Approximate values from a learned model for known or invented materials (not calculations).

At the ML-r2SCAN meta-GGA level, a neutral Si vacancy in IrSi3As3 in Pmn21 (Si-rich) shows a formation enthalpy of 2.6 eV.

According to ML-r2SCAN+rVV10, the neutral V_Zr defect in zirconium copper phosphide Zr4Cu3P8 in P-4m2, #115 (Zr-rich chemical potentials) has a formation enthalpy of 4.5 eV.

According to ML-r2SCAN meta-GGA, the neutral V_Si defect in AlYSiO5 in Pbam, #55 (Si-rich chemical potentials) has a formation enthalpy of 14.0 eV.

At the ML-r2SCAN meta-GGA level, the neutral V_Mg defect in La-Mg-Ga compound La3Mg3Ga8 in Immm, #71 (Mg-rich chemical potentials) shows a formation enthalpy of 1.0 eV.

According to ML-r2SCAN+U, the neutral Vac_O defect in V2MnAg2SrO8 in P-3, #147 (O-rich chemical potentials) has a formation enthalpy of 4.2 eV.

At the ML-r2SCAN meta-GGA level, the neutral V_O defect in lithium gold oxide Li3AuO2 in P4_2/mnm, #136 (O-rich chemical potentials) shows a formation enthalpy of 3.6 eV.

At the ML-r2SCAN meta-GGA level, the neutral V_O defect in calcium uranium oxide Ca3UO6 in P2_1/c, #14 (O-rich chemical potentials) shows a formation enthalpy of 4.9 eV.

At the ML-DFT (PBEsol) level, the neutral V_Be defect in beryllium hafnium silicide Be2HfSi in Cmcm, #63 (Be-rich chemical potentials) shows a formation enthalpy of 1.0 eV.

At the ML-r2SCAN meta-GGA level, the neutral V_Al defect in Y-Al-Ca compound YAl2Ca2 in P-3m1, #164 (Al-rich chemical potentials) shows a formation enthalpy of 1.5 eV.

According to ML-r2SCAN meta-GGA, the neutral V_Rh defect in Ta-Rh-Zn compound Ta4Rh5Zn in P4/mmm, #123 (Rh-rich chemical potentials) has a formation enthalpy of 2.6 eV.

At the ML-DFT (PBEsol) level, the neutral V_C defect in La12Ge9W4C3 in Amm2, #38 (C-rich chemical potentials) shows a formation enthalpy of 1.4 eV.

According to ML-r2SCAN+U, the neutral V_O defect in SrAlO5P in P2_1/c, #14 (O-rich chemical potentials) has a formation enthalpy of 5.1 eV.